A fitted model's guesses for real and hypothetical materials

[an ML model of a dielectric-dependent hybrid + SOC] interface of β-Al0.25In0.5Ga1.25O3 with β-(In0.25Ga0.75)2O3 on a (010) β-In0.5Ga1.5O3 substrate (remark: this method failed a lab check): VBO (β-Al0.25In0.5Ga1.25O3 relative to β-In0.5Ga1.5O3) = 0.09 eV
[ML-DFT (r2SCAN)] ReWVTi (space group Pmmm, no. 47): elastic shear modulus = 87 GPa
[ML-r²SCAN+rVV10] Mg4CoAs4Pb (space group F-43m, no. 216), (100) surface plane: surface energy σ = 0.68 J m⁻²
[ML-r²SCAN+rVV10 with HSE06 band edges] AgMg(110) on LaInO3(001) (orthorhombic perovskite structure): E_c − E_F at the interface = 1.14 eV
[ML-RPBE] Zr2ZnAl (space group Cmmm), (111) surface: ΔE_O (RPBE) = -2.47 eV
[ML-r²SCAN with HSE06 band edges] Au2BaO2 (space group Pnma, no. 62), Va_O (remark: further charges may be stable): trap level E_t − E_v (0/1-) = 2.05 eV
[ML-r²SCAN+U] TaTiF7 (space group C222_1, no. 20) (remark: without LO-TO splitting): highest Γ-point phonon frequency = 687 cm⁻¹
[ML-DFT (r2SCAN)] amorphous Si58B36Sr6 oxynitride with 20% N (remark: a learned potential made the glass): DC dielectric constant = 4.96